Machine-learning estimates for real and hypothetical materials (not first-principles results).

When PbSe(110) [Fm-3m] on top of SnO2(110) [P42/mnm] is calculated with ML-r²SCAN+rVV10 with HSE06 band edges, the Ev(PbSe) - Ev(SnO2) is 3.09 eV.

When the BaxSr1−xZrO3 (x = 0.5)/LaLuO3 heterojunction grown on SrTiO3(001) is calculated with an ML model of a dielectric-dependent hybrid with spin–orbit coupling (remark: this method failed a lab check), the Ec(LaLuO3) - Ec(Ba0.5Sr0.5ZrO3) is 1.94 eV.

We ran ML-DFT (r2SCAN) on the (201) surface of Sr2HfSnO6 (P4/mmm) and found that its surface energy σ is 1.33 J m⁻².

When CdAlSbTe (R3m) is calculated with ML-hybrid DFT (HSE06), the electronic part of the relative permittivity (εel) is 8.7.

We ran an ML model of a learned potential on Si0.61Y0.39O1.038N0.511 glass and found that its ρ_mass is 3.79 g/cm3.

When Ga2GeTe (I-42d) is calculated with ML-DFT (r2SCAN), the conduction-band effective mass is 0.061 m_e.

When TaN(100)/1L Sb2Te3 is calculated with ML-r²SCAN+rVV10 with HSE06 band edges (remark: this method failed a lab check), the Schottky barrier Φn is -0.36 eV.

We ran ML-DFT (r2SCAN) on a neutral O-site vacancy (V_O) in MgSiTeO6 (P-31c) (O-rich limit) and found that its E_f is 3.19 eV.

When BaMg2P2(10-11) [P-3m1] on top of SrN2O6(100) [Pa-3] is calculated with ML-r²SCAN+rVV10 with HSE06 band edges, the Ev(BaMg2P2) - Ev(SrN2O6) is 4.92 eV.

When Ba2FeCrO5 (P-3m1) is calculated with ML-PBEsol+U (remark: without LO-TO splitting), the top zone-centre optical mode is 676 cm⁻¹.

We ran ML-DFT (r2SCAN) on the (001) surface plane of PbCa2C3O9 (P-1) and found that its E_vac − E_VBM is 6.50 eV.

When the (001) surface plane of SnP2Pd2Rh2Pb (C2) is calculated with ML-DFT (r2SCAN), the E_vac − EF is 4.27 eV.

When LaSF(001) [P4/nmm]/PbBr2(001) [Pnma] is calculated with ML-r²SCAN+rVV10 (remark: this method failed a lab check), the interface separation energy is 0.45 J m⁻².

We ran an ML model of a dielectric-dependent hybrid with spin–orbit coupling on the BaxCa1−xHfO3 (x = 0.5)/LaScO3 heterojunction grown on Ca0.5Sr0.5TiO3(001) (remark: this method failed a lab check) and found that its Ev(Ba0.5Ca0.5HfO3) - Ev(LaScO3) is -0.55 eV.

When a film of CuAu(101) on NbSi2(0001) is calculated with ML-r²SCAN+rVV10 (remark: this method failed a lab check), the work of interfacial separation per unit area is 2.94 J m⁻².

When I4/mmm In(101) on P42/mnm MgH2(101), fit 3 is calculated with ML-r²SCAN+rVV10 (remark: this method failed a lab check), the interface separation energy is 0.50 J m⁻².

We ran ML-r²SCAN+rVV10 on amorphous Ni73P17B10 oxide (remark: a learned potential made the glass) and found that its mass density ρm is 4.39 g/cm3.

When the (001) surface plane of HfNb2O7 (P21/c) is calculated with an ML model of the study of adsorption in HSE06+D4 (starting from r²SCAN's structures), the HSE06-D4 Ead of O is 3.24 eV.

When In20Te45S35 glass is calculated with ML-r²SCAN+rVV10 (remark: a learned potential made the glass), the mass density ρm is 5.05 g/cm3.

When Ti0.68Si0.2La0.12O1.435N0.337 glass is calculated with ML-hybrid DFT (HSE06) (remark: a learned potential made the glass), the predicted band gap Eg including band-tail states is 3.29 eV.

When Hf3TeO8 (P-1) is calculated with ML-DFT (r2SCAN), the bulk modulus B is 117 GPa.

When V3Co on amorphous SiO2 is calculated with ML-DFT (r2SCAN) (remark: a learned potential made the glass; this method failed a lab check), the eWF is 3.99 eV.

We ran ML-hybrid DFT (HSE06) on a Nb atom occupying a Zr lattice site (Nb_Zr) in CaZrV2O8 (I-4m2) (remark: further charges may be stable) and found that its (+/0) thermodynamic transition level above the valence band edge is 3.12 eV.

We ran ML-DFT (LDA) on Sc2Mn8GePd (R-3) and found that its heat of formation is -0.14 eV/atom.